These calculated values have been blurred a little, so none is exact.

For a system consisting of Si on the La site next to the O self-interstitial (Si_La–O_i) in A-type lanthanum oxide, the approximate r²SCAN trap level Et − Ev (+2/+1) is 0.89 eV.
According to approximate HSE06 with spin–orbit coupling, the valence-band offset (Si0.34375Ge0.65625 minus Si0.1875Ge0.8125) for the junction between Ge0.65625Si0.34375 and Ge0.8125Si0.1875 grown on Si0.25Ge0.75(001) equals about 0.03 eV.
The approximate r2SCAN with HSE06 band edges functional places the barrier height ΦBn for the PdIn/BAs(001) interface (remark: this method failed a lab check: a barrier's change between two contacts on one III–V crystal; this method failed a lab check: a barrier's change between two nitrides or other such compounds on Si or Ge) at about 1.4 eV.
For a system consisting of Hf migration by the interstitial mechanism in BeO (P63mc, wurtzite, charge +4), the approximate HSE migration energy barrier Em parallel to the (0 0 1) plane is 1.8 eV.
As for the junction between CaHf0.5Zr0.5O3 and BaGe0.75Ti0.25O3 grown on CaZr0.5Hf0.5O3(001) (remark: this method failed a lab check: barrier for electrons), the conduction-band offset (BaTi0.25Ge0.75O3 minus CaZr0.5Hf0.5O3) with approximate dielectric-dependent hybrid with spin–orbit coupling comes out at about -2.93 eV.
